Task: estimate the ML-RPBE result for the Mg3V2O8(110) surface (Cmce, #64).
Answer: H adsorption energy (RPBE) 0.2 eV

Q: What does ML-r2SCAN+rVV10 give for GeSeS glass (atomic ratio Ge:Se:S = 18:64:18) (remark: a learned potential made the glass)?
A: The mass density ρ_m is 3.8 g/cm^3.

Task: estimate the ML model of a dielectric-dependent hybrid + SOC result for the Sr0.5Pb0.5HfO3/BaTiO3 heterojunction, (001) orientation, at the in-plane lattice constant of NdScO3 (remark: this method failed a lab check).
Answer: valence band offset E_v(first layer) − E_v(second layer) 0.5 eV

Task: estimate the ML-r²SCAN result for KDyF4 (Pmn21) (remark: without LO-TO splitting).
Answer: maximum zone-center phonon frequency (no LO-TO splitting) 459 1/cm

Q: What does ML-r²SCAN give for Ca2DyBiO6 (Fm-3m, #225)?
A: The conduction-band effective mass is 0.5 m_e.

Q: What does ML-r2SCAN+rVV10 give for SiCOH glass (atomic ratio Si:C:O:H = 41:23:7:29, 2.008 g/cm3) (remark: a learned potential made the glass)?
A: The E_form is -0.2 eV atom⁻¹.

Task: estimate the ML-r²SCAN result for the Ni3Si/O-terminated diamond(100) contact.
Answer: interfacial energy -0.9 J m⁻²

Q: What does ML-r2SCAN+rVV10 give for In2GaAlGeTe4 (P-3m1)?
A: The directionally averaged lattice thermal conductivity κ_l at room temperature for a monoisotopic composition (Peierls–Boltzmann equation, r2SCAN) is 6 W/m-K.

Q: What does ML-r²SCAN give for MnInZn6 (P4/mmm, #123)?
A: The shear modulus μ is 31 GPa.

Task: estimate the ML model of a dielectric-dependent hybrid + SOC result for the β-Al1.5In0.25Ga0.25O3/β-(Al0.625Ga0.375)2O3 heterojunction, (010) orientation, at the in-plane lattice constant of β-Al0.5Ga1.5O3 (remark: this method failed a lab check).
Answer: conduction band offset E_c(second layer) − E_c(first layer) 0.4 eV

Q: What does ML-r²SCAN give for Fr2PdSe2 (P63/mmc, #194)?
A: The shear modulus μ is 10 GPa.

Task: estimate the ML-r²SCAN result for an isolated Co solute atom in Ir (Fm-3m, #225).
Answer: enthalpy of solution from the pure element 0.1 eV

Task: estimate the ML-r2SCAN+rVV10 result for K8HI4Br3 (P-421c).
Answer: estimated band-gap energy 4.0 eV

Task: estimate the ML-r²SCAN result for Ga4Ge3 (Pm, #6).
Answer: formation energy from the elements 0.0 eV atom⁻¹

Task: estimate the ML-r2SCAN+rVV10 with HSE06 band edges result for a BaO(100)/trigonal SiO2(10-10) junction.
Answer: valence band offset E_v(film) − E_v(substrate) 2.3 eV

Q: What does ML-r2SCAN+rVV10 with HSE06 band edges give for a BaI2(100)/ZnSnP2(100) junction?
A: The valence band offset E_v(film) − E_v(substrate) is -1.3 eV.

Task: estimate the ML-r2SCAN+rVV10 result for PSe glass (atomic ratio P:Se = 7:93) (remark: a learned potential made the glass).
Answer: Young's modulus 12 GPa

Q: What does ML-r2SCAN+rVV10 with HSE06 band edges give for monolayer GeSe on Cu(111) (remark: this method failed a lab check)?
A: The Schottky barrier to the conduction band is 0.9 eV.

Q: What does ML-DD-RSH-CAM with spin-orbit coupling give for SbBrF2 (P21)?
A: The estimated band-gap energy is 6.0 eV.

Task: estimate the ML-r2SCAN+rVV10 result for the NH4AgMoO4(120) surface (I-4, #82) (from the bulk band edges).
Answer: ionization potential (IP) 6.0 eV

Task: estimate the ML model of a dielectric-dependent hybrid + SOC result for the BaZr0.5Ti0.5O3/SrSnO3 heterojunction, (001) orientation, at the in-plane lattice constant of GdScO3 (remark: this method failed a lab check).
Answer: valence band offset E_v(first layer) − E_v(second layer) 0.6 eV

Q: What does ML-r²SCAN give for the AlNiSi6(001) surface (C2/m, #12)?
A: The specific surface energy is 1.1 J m⁻².

Task: estimate the ML-r2SCAN with HSE06 band edges result for F on Se's site in Sc2SeS2 (Immm) (remark: further charges may be stable).
Answer: (0/−1) acceptor level above the valence band 2.3 eV

Task: estimate the ML-r²SCAN result for Zr4HfN5 (R-3m, #166).
Answer: shear modulus μ 159 GPa